These calculated values have been blurred a little, so none is exact

Compound, System, Functional, Remark, (+1/0) defect level above the top of the valence band [eV]
monoclinic gallium oxide, defect pair of a carbon-for-oxygen substitution and a magnesium-for-gallium substitution, approximate HSE06 hybrid DFT, the host may rearrange around C_O–Mg_Ga(+1), 2.92